Estimated by a model fitted to DFT

| Formula | Theory | Remark | Result |
|---|---|---|---|
| Im-3m Nb(110) on P21/c Co2Al9(001) | estimated r2SCAN+rVV10 | - | work of interfacial separation 3.89 J/m2 |
| La(111) on Ti-ended Ti2AlN(0001) (211 MAX structure) | estimated r2SCAN+rVV10 | this method has passed no lab check, and failed one on pairs that react | work of separation (WoS) 2.9 J/m2 |
| Fm-3m Cu(110)/C2/m Hf2Te(100) stack | estimated r2SCAN+rVV10 | - | work of interfacial separation 2.25 J/m2 |
| Ba(110) on Si-ended V3Si(111) (A15 structure) | estimated r2SCAN+rVV10 | this method has passed no lab check, and failed one on pairs that react | work of separation (WoS) 1.85 J/m2 |
| P6_3/m Ti3Se4(10-10)/F-43m NbFeSb(110) stack | estimated r2SCAN+rVV10 | this method failed a lab check: work of separation | work of interfacial separation 1.55 J/m2 |
| C2/m Pt3Si(11-1)/Pm-3m TiRu(100) stack | estimated r2SCAN+rVV10 | - | work of interfacial separation 5.05 J/m2 |
| Fd-3m ZrW2(100) on P63mc PbI2(0001) | estimated r2SCAN+rVV10 | this method failed a lab check: work of separation | work of interfacial separation 1.19 J/m2 |
| P6_3mc GaN(11-20)/R-3 La4Ti3O12(10-14) stack | estimated r2SCAN+rVV10 | - | work of interfacial separation 1.7 J/m2 |
| Fm-3m Ac(110) on P63/mmc AuSn(10-11) | estimated r2SCAN+rVV10 | - | work of interfacial separation 2.55 J/m2 |
| P63/mmc Ru(0001) on P63/mmc WB2(0001) | estimated r2SCAN+rVV10 | - | work of interfacial separation 5.9 J/m2 |
| Pmc2_1 InGaN2(010) [wurtzite (10-10)]/P6_3mc ZnO(0001)A stack | estimated r2SCAN+rVV10 | - | work of interfacial separation 2.44 J/m2 |
| P6/mmm VB2(10-11)/Fm-3m Ca(111) stack | estimated r2SCAN+rVV10 | - | work of interfacial separation 2.28 J/m2 |
| Fm-3m MgO(100)/F-43m NbRuSb(100) stack | estimated r2SCAN+rVV10 | - | work of interfacial separation 0.95 J/m2 |
| P-6m2 WC(11-20)/P4_2/mnm MoO2(101) stack | estimated r2SCAN+rVV10 | - | work of interfacial separation 3.99 J/m2 |
| Fm-3m Cs2SnCl6(111)/Fm-3m SrO(100) stack | estimated r2SCAN+rVV10 | - | work of interfacial separation 0.36 J/m2 |
| I-42d CuInS2(110)/R-3m KLaO2(10-14) stack | estimated r2SCAN+rVV10 | - | work of interfacial separation 0.75 J/m2 |
| Pm-3m CoAl(110)/I4_1/amd Mg2NF(001) stack | estimated r2SCAN+rVV10 | this method failed a lab check: work of separation | work of interfacial separation 1.37 J/m2 |
| Pm-3m TmMg(110)/Pm-3m Pd3Sn(100) stack | estimated r2SCAN+rVV10 | - | work of interfacial separation 4.05 J/m2 |
| Fm-3m Rb2S(110)/Pnma NdRhO3(100) stack | estimated r2SCAN+rVV10 | - | work of interfacial separation 1.32 J/m2 |
| Fm-3m ZrO2(110) on P-4m2 AlGaAs2(100) [zincblende (110)] | estimated r2SCAN+rVV10 | - | work of interfacial separation 1.29 J/m2 |
| Im-3m W(110)/Pm-3m HoTl(100) stack | estimated r2SCAN+rVV10 | - | work of interfacial separation 3.52 J/m2 |
| P4/mmm Ba2Nb5O9(001) on P42/mnm ZnF2(100) | estimated r2SCAN+rVV10 | this method failed a lab check: work of separation | work of interfacial separation 1.25 J/m2 |
| Fd-3m La2Zr2O7(110)/Fm-3m MgS(100) stack | estimated r2SCAN+rVV10 | - | work of interfacial separation 0.87 J/m2 |
| Fm-3m K2SnCl6(100)/P-42_1m BaS3(100) stack | estimated r2SCAN+rVV10 | - | work of interfacial separation 0.42 J/m2 |
| Fm-3m Cu(110) on R-3c InF3(01-12) | estimated r2SCAN+rVV10 | this method failed a lab check: work of separation | work of interfacial separation 0.99 J/m2 |
| P-3m1 TiTe2(0001)/Pnma BaBr2(100) stack | estimated r2SCAN+rVV10 | this method failed a lab check: work of separation | work of interfacial separation 0.21 J/m2 |
| I4/mmm La2O2Te(102)/Pnma SrCaGe(001) stack | estimated r2SCAN+rVV10 | - | work of interfacial separation 0.75 J/m2 |
| RuAl(110) on YPO4(100) (zircon structure) | estimated r2SCAN+rVV10 | this method failed a lab check: a work of adhesion's change between two substrates | work of separation (WoS) 0.81 J/m2 |
| Immm Na2PtO2(011)/P-3m1 MgCl2(0001) stack | estimated r2SCAN+rVV10 | - | work of interfacial separation 0.27 J/m2 |
| F-43m AlAs(110)/P4/nmm LaCuOS(102) stack | estimated r2SCAN+rVV10 | - | work of interfacial separation 1.07 J/m2 |
| Cmcm YGe3(001)/Cmc2_1 Rb2Se3(110) stack | estimated r2SCAN+rVV10 | this method failed a lab check: work of separation | work of interfacial separation 0.79 J/m2 |
| P2_13 RhSi(100)/P2_13 RuSi(100) stack | estimated r2SCAN+rVV10 | this method failed a lab check: work of separation | work of interfacial separation 3.66 J/m2 |